This document contains no calculations or measurements, only machine-learned estimates of what each named method would give. Some random noise has been added.

Density functional theory with ML-predicted r2SCAN+rVV10 puts the relaxed work of adhesion for Rh(001) in contact with B-terminated aluminium diboride-type NbB2(0001) across an interface containing Cl at an areal density of 4.3 nm^-2 (remark: this method has passed no lab check, and failed one on pairs that react) at 1.9 J m⁻².
Property: relaxed film-substrate work of separation; system: Al3Sc(111)/B-terminated aluminium diboride-type HfB2(0001) with an amount of F equivalent to 0.94 ML between film and substrate (remark: not checked against measurements); ML-predicted r2SCAN value: 1.5 J m⁻².
For the In_Si substitutional defect located at the Si(110)/PdSi boundary (remark: an idealized interface), the segregation energy (energy change on moving the dopant from inside the semiconductor to its most stable interface site) at the ML-predicted r2SCAN level of theory is about -1.8 eV.
Here the segregation energy for an interface between C49-TiSi2 and SiGe(110) containing an interstitial Cl atom (remark: an idealized interface) is given by ML-predicted r2SCAN as -2.66 eV.
Our ML-predicted HSE06 estimate of the binding energy (cost of moving the two defects far apart, all species neutral) for an adsorbed W atom and the Co-on-Te substitution side by side in monolayer MoTe2 is -0.22 eV.
The dopant segregation energy (best interface site relative to the semiconductor interior, negative if the interface is preferred) that ML-predicted r2SCAN assigns to interstitial O at the junction of HfMo2 and Si(001) (remark: an idealized interface) is -0.44 eV.
Next is Nb(110) bonded to wurtzite-type GaN(10-10) with 10.7 Si atoms per square nanometre in between (remark: not checked against measurements), where ML-predicted r2SCAN puts the relaxed work of separation (impurity left on the energetically preferred surface) at 2.0 J m⁻².
System: an overlayer of CuZn(110) on Fe2P-type Pd2Si(10-11) with 3.5 C atoms per square nanometre at the buried interface (remark: not checked against measurements); functional: ML-predicted r2SCAN; interfacial work of separation: 2.0 J m⁻².
The ML-predicted r2SCAN prediction for the segregation energy per dopant atom of Sc at an interstitial site at the Pd2Ge/SiGe(001) interface (remark: an idealized interface) is about -3.1 eV.
ML-predicted HSE06 | interstitial Ti paired with a monovacancy (Tiᵢ–Va_Si) in diamond cubic Si | association energy (neutral defects, > 0 is attractive) | 2.98 eV
Turning to the Rh(111)/delafossite-type PdCoO2(01-12) boundary decorated with Mg at 8.7 atoms per nm² (remark: this method has passed no lab check, and failed one on pairs that react), the ML-predicted r2SCAN+rVV10 impurity-modified work of separation amounts to 1.92 J m⁻².
If you need the incremental binding energy (separate cluster and interstitial minus the combined complex, all neutral) for the Ru interstitial bound to a single As3V defect in diamond cubic Si (Fd-3m), ML-predicted HSE06 gives 2.82 eV.
Estimated relaxed adhesion energy (work per area to split the interface, minimized over which surface keeps the impurity) for the V(110)/fluorite-type PbF2(111) interface with H at 8.9 atoms per nm² (remark: this method failed a lab check: a work of adhesion's change between two substrates) (ML-predicted r2SCAN+rVV10): 1.32 J m⁻².
In ML-predicted r2SCAN, the solute segregation energy (energy with the dopant at its preferred interface site less that with it in the semiconductor) associated with Sb at a site normally held by Si sitting between the Rh film and the Si(001) surface (remark: an idealized interface) is about -0.6 eV.
Checked the ML-predicted r2SCAN interface segregation energy (lowest-energy interface site minus semiconductor bulk site) for MoSi2 on Ge(111) with Si occupying one Ge site at the interface (remark: an idealized interface) and got -0.2 eV.
The predicted interstitial trapping energy for the complex formed when vanadium at an interstitial site joins a complex of one vacancy and four Be on adjoining lattice sites in Ge (germanium) (remark: all defects neutral), using ML-predicted HSE06, is 2.3 eV.
